# Machine-learning estimates for known or invented materials

ML-r2SCAN with hybrid band edges predicts that Si with an a-LaO$_{1.09}$N$_{0.27}$ overlayer (remark: a learned potential made the glass; this method failed a lab check) has an electron barrier of 0.97 eV.
ML-r2SCAN with HSE06 band edges gives a N-for-Te substitution (N$_\text{Te}$) in Cu$_2$B$_2$TeS$_3$ in C2 (remark: further charges may be stable) a transition level above valence band (0/-1) of 0.03 eV.
ML-r2SCAN+rVV10 predicts that Ga$_3$IrP$_4$ in I4/mmm has a predicted band gap of 0.00 eV.
ML-r2SCAN predicts that K$_2$PbCr$_2$O$_8$ in P-1 has a hole mass of 5.3 m_e.
ML-r2SCAN with HSE06's shift gives Sn$_{0.4}$Ga$_{0.34}$Si$_{0.26}$O$_{1.83}$ glass (remark: a learned potential made the glass; this method failed a lab check) a predicted Tauc gap of 3.15 eV.
an ML model of the study of adsorption in HSE06 (starting from r2SCAN+rVV10's structures) gives a (110) slab of chalcopyrite AgGaTe$_2$ an adsorption energy of CO by HSE06 of -0.16 eV.
ML-r2SCAN predicts that Ba11CuNiAg2Ir3 in P-42m has a bulk modulus of 21.0 GPa.
ML-r2SCAN+rVV10 gives MgS(100) (Fm-3m) on top of Lu$_2$Ti$_2$O$_7$(110) (Fd-3m) (remark: this method failed a lab check) a work of separation of 0.68 J/m².
ML-r2SCAN gives Ca$_3$Ga$_3$Ge$_3$O$_{14}$ in P321 a shear modulus of 38.3 GPa.
ML-r2SCAN with hybrid band edges gives Si$_3$Ge with an a-Ta$_{0.6}$La$_{0.4}$O$_{2.1}$ overlayer (remark: a learned potential made the glass; this method failed a lab check) an electron barrier of 1.52 eV.
ML-r2SCAN gives Ti$_{0.57}$Si$_{0.43}$O$_x$N$_y$ glass (N/(N+O) = 0.23) (remark: a learned potential made the glass) a formation energy of -2.46 eV/atom.
ML-r2SCAN+U and HSE06 gives Ba$_5$NiO$_6$ in C2/m a static dielectric constant of 42.9.
ML-HSE06+SOC gives an AlAs$_{1-x}$P$_x$ (x = 0.125)/GaAs heterostructure on Si$_{0.34375}$Ge$_{0.65625}$(001) (remark: this method failed a lab check) an electron barrier from the first layer into the second of 0.05 eV.
ML-r2SCAN gives a (001) slab of Sr$_2$InGa$_7$ in P-4m2 a surface energy of 0.84 J/m2.
ML-r2SCAN gives the (110) surface of CaFeRh3 in Cmcm a work function of 3.41 eV.
ML-HSE06+SOC predicts that a Zn$_x$Cd$_{1-x}$Te (x = 0.5)/In$_{0.25}$Ga$_{0.75}$As$_{0.125}$P$_{0.875}$ heterostructure on GaSb(110) (remark: this method failed a lab check) has an electron barrier from the first layer into the second of -1.01 eV.